Estimates, from a fitted model

ML-estimated hardness [GPa]
V₅Al₂Ge₃ is 6.3
Cr₂NS (space group P6₃/mmc) is 9
Mg₆Ba (space group Pm-3m) is 1.7
Mn₃C₂ is 16
Ba₂Mg₂.₇In₀.₃Al is 2.1
SeC6 is 13
CdCa₃Si₂O₈ is 6.4
ZrScAl2Ni4 is 6.7